Estimated by a model fitted to DFT

Q: What does ML-predicted r2SCAN+rVV10 give for TaSe3 (10-1) on LaOS (110) (remark: this method failed a lab check: work of separation)?
A: The work of separation is 0.41 J/m².

Task: estimate the ML-predicted r2SCAN+rVV10 result for P6222 NbSi2(10-10) on C2/m Sc2Si2O7(010) (remark: this method failed a lab check: work of separation).
Answer: work of separation 1.75 J/m²

Task: estimate the ML-predicted r2SCAN+rVV10 result for V3S (110) on Na3OCl (100) (remark: this method failed a lab check: work of separation).
Answer: work of separation 1.79 J/m²

Task: estimate the ML-predicted r2SCAN+rVV10 result for Pm-3m LuMg(110) on Fd-3m NdMg2(110).
Answer: work of separation 1.99 J/m²

Q: What does ML-predicted r2SCAN+rVV10 give for Hf5Si3 (0001) on SrMg2Sb2 (0001) (remark: this method failed a lab check: work of separation)?
A: The work of separation is 2.45 J/m².

Task: estimate the ML-predicted r2SCAN+rVV10 result for V (100) on LiH (100) (remark: this method failed a lab check: work of separation).
Answer: work of separation 0.83 J/m²

Task: estimate the ML-predicted r2SCAN+rVV10 result for CuAu (001) on Cu3Au (100).
Answer: work of separation 3.48 J/m²

Q: What does ML-predicted r2SCAN+rVV10 give for Pm-3m VIr3(100) on P6/mmm LaGa2(0001)?
A: The work of separation is 4.16 J/m².

Task: estimate the ML-predicted r2SCAN+rVV10 result for TbMg (111) on FePt (001).
Answer: work of separation 3.63 J/m²

Q: What does ML-predicted r2SCAN+rVV10 give for the interface between Ca (001) and TiSi2 (111) (C49 structure) (remark: this method has passed no lab check, and failed one on pairs that react)?
A: The work of separation is 2.01 J/m².

Task: estimate the ML-predicted r2SCAN+rVV10 result for Nb2C (100) on Pr2O2S (0001) (remark: this method failed a lab check: work of separation).
Answer: work of separation 1.72 J/m²

Task: estimate the ML-predicted r2SCAN+rVV10 result for bcc W (110) on LaCuO2 (01-12) (remark: this method failed a lab check: work of separation).
Answer: work of separation 1.87 J/m²

Task: estimate the ML-predicted r2SCAN+rVV10 result for Ag (100) on NdGa2 (10-12).
Answer: work of separation 1.87 J/m²

Q: What does ML-predicted r2SCAN+rVV10 give for TaO2 (101) on Na3As (0001) (remark: this method failed a lab check: work of separation)?
A: The work of separation is 0.64 J/m².

Task: estimate the ML-predicted r2SCAN+rVV10 result for Zr5Ge3 (0001) on Ir (111).
Answer: work of separation 4.35 J/m²

Task: estimate the ML-predicted r2SCAN+rVV10 result for hexagonal La (0001) on WSi2 (110).
Answer: work of separation 2.99 J/m²